Output of a DFT surrogate for real and hypothetical materials (not simulated directly):

When V3IrPt2Se6S6 (C2/m) is calculated with ML-r2SCAN+rVV10, the predicted energy band gap is 0.00 eV.
We ran ML-r2SCAN+rVV10 on rubidium indium phosphide (Rb<sub>3</sub>InP<sub>2</sub>) (Ibam) and found that its electron effective mass m* is 0.208 m_e.
We ran ML-r²SCAN on a-Nb-Hf-O (cation ratio Nb:Hf = 54:46) (remark: a learned potential made the glass) and found that its zero-frequency dielectric constant is 20.3.
When the (101) surface of titanium oxide (Ti<sub>6</sub>O) (Pmma) is calculated with ML-r²SCAN, the specific surface energy is 2.20 J m-2.
We ran ML-HSE on calcium titanium arsenide (Ca<sub>4</sub>TiAs<sub>4</sub>) (Pca2<sub>1</sub>) and found that its predicted energy band gap is 1.72 eV.
We ran ML-r²SCAN on CeNiPb (F-43m) and found that its total (electronic + ionic) dielectric constant is 32.3.
We ran ML-r2SCAN+U on Ba2Sr3CdCu2P4O18 (C2) and found that its ΔE<sub>f</sub> is -2.73 eV per atom.
When BeCo on InP(110) is calculated with ML-r2SCAN with HSE06 band edges (remark: this method failed a lab check), the Schottky barrier to the conduction band is 0.22 eV.
We ran ML-r²SCAN on Mo<sub>2</sub>Rh<sub>9</sub>Sc intermetallic (P4/mmm) and found that its predicted energy band gap is 0.00 eV.
When ordered LaAl<sub>0.5</sub>Ga<sub>0.5</sub>O<sub>3</sub> (R-3) (calculated at 300 K) is calculated with ML-r2SCAN+U, the phonon thermal conductivity of the isotopically pure crystal is 4.6 W/(m·K).
When a Ta<sub>4</sub>C<sub>3</sub>H(01-15) slab (R-3m) is calculated with ML-r²SCAN, the work function Φ is 3.79 eV.
We ran ML-r²SCAN on the TaSn<sub>2</sub>/diamond(111) interface and found that its interfacial energy is 3.52 J m-2.